Neural-network predictions for known or invented materials (not simulated directly)

* Co2Ir9Pt intermetallic (P1, no. 1): ML-r2SCAN meta-GGA maximum Drude plasma frequency 3.79 eV
* niobium iron molybdenum arsenide (NbFe12MoAs8) (I4mm, no. 107): ML-r2SCAN meta-GGA transverse elastic wave velocity v_t 2.57 km/s
* Rh4Pd4Cu4Ti2La7 (R3m, no. 160): ML-r2SCAN meta-GGA σ_abs/V for a small spherical nanoparticle in water at λ = 400–700 nm 14.0 μm²/μm³
* BaAgScSe2S (Cmcm): ML-r2SCAN meta-GGA effective electron mass in the c direction 1.48 m_e
* Zr3In7Bi7 (P4/mmm): ML-r2SCAN+rVV10 interband part of Im ε(ω) at a photon energy of 1.25 eV 49.4
* Pd3Re9TlAl11Ba (C2/m, no. 12): ML-r2SCAN meta-GGA interband part of Im ε(ω) at a photon energy of 0.75 eV 33.2
* gadolinium palladium arsenide (GdPd3As2) (C2/m, no. 12): ML-r2SCAN meta-GGA interband part of Im ε(ω) at a photon energy of 2 eV 14.8
* Ta12TeO33 (C2, no. 5): ML-r2SCAN meta-GGA effective e_33 along the optimum direction 0.23 C/m²